These calculated values have been blurred a little, so none is exact

At the approximate HSE06 level, a nearest-neighbor pair of F on the O site and a F_O substitution in monoclinic ZrO2 (P21/c) shows a charge-conserving binding energy for F_O(0) + F_O(0) → F_O–F_O(0) of 0.25 eV.
According to approximate HSE06, the nearest-neighbour pair of one N atom in an interstitial position and O occupying one N site in wurtzite AlN (P63mc) (remark: O_N–N_i(+3) is lower with its parts further apart; the host may rearrange around O_N–N_i(+3)) has a binding energy of the complex formed via O_N(+1) + N_i(+2) → O_N–N_i(+3) of -1.88 eV.
At the approximate HSE06 level, a single N atom replacing O next to La occupying one Hf site in monoclinic HfO2 (P21/c) (remark: La_Hf–N_O(+1) has rearranged away from the named sites; the host may rearrange around La_Hf–N_O(+1)) shows a complex binding energy for total charge +1 of 0.8 eV.
At the approximate HSE06 level, the Al_Si substitutional defect paired with Sn on the Si sublattice at nearest-neighbour distance in α-quartz SiO2 (remark: some electrons of Al_Si–Sn_Si(-2) may be the host's own) shows a binding energy (positive if they attract) (Fermi level at the conduction band's bottom) of -1.43 eV.
According to approximate HSE06, the Al_Sn-Sb_Sn pair in rutile SnO2 has a binding energy (positive if they attract) (between neutral defects) of 2.04 eV.
At the approximate HSE06 level, the nearest-neighbour pair of F at a site normally held by S and a single Mo vacancy in 2H-MoS2 (P63/mmc) shows a binding energy (positive if they attract) (F_S(+1) + v_Mo(-1) → F_S–v_Mo(0)) of 2.06 eV.
At the approximate HSE06 level, the first-neighbour pair formed by B on the Ga sublattice and Be substituting for Ga in wurtzite GaN shows a neutral-state association energy of 0.7 eV.
At the approximate HSE06 level, aluminum substituting for gallium next to substitutional nitrogen on the oxygen sublattice in crystalline InGaZnO4, with Ga and Zn ordered in rows shows a pair binding energy at total charge -1 of -0.21 eV.